Estimates for ideal, clean interfaces

surrogate r2SCAN+rVV10 run on NbAs(103) grown on Ba2HfS4(110) (remark: this method failed a lab check: work of separation) finished: ideal work of separation = 0.75 J/m^2
surrogate r2SCAN+rVV10 run on P6/mmm NbB2(0001) on P-3m1 SrZn2P2(10-11) (remark: this method failed a lab check: work of separation) finished: ideal work of separation = 2.1 J/m^2
surrogate r2SCAN+rVV10 run on orthorhombic perovskite-structured CaSnO3(001)–Au(001) interface (remark: this method failed a lab check: a work of adhesion's change between two substrates) finished: ideal work of separation = 1.05 J/m^2
surrogate r2SCAN+rVV10 run on InP(100) grown on ScF3(100) finished: ideal work of separation = 0.96 J/m^2
surrogate r2SCAN+rVV10 run on TmNiSb(110) grown on SiO2(100) [I-42d] finished: ideal work of separation = 2.21 J/m^2
surrogate r2SCAN+rVV10 run on Fm-3m Fe3Si(111) on C2/m MnPS3(001) (remark: this method failed a lab check: work of separation) finished: ideal work of separation = 1.65 J/m^2
surrogate r2SCAN+rVV10 run on P-3m1 Ta2C(01-11) on P4/nmm PbBrF(001) (remark: this method failed a lab check: work of separation) finished: ideal work of separation = 0.97 J/m^2
surrogate r2SCAN+rVV10 run on Ta-terminated TaN(0001) (ε-TaN type)–Al(001) interface (remark: this method has passed no lab check, and failed one on pairs that react) finished: ideal work of separation = 4.39 J/m^2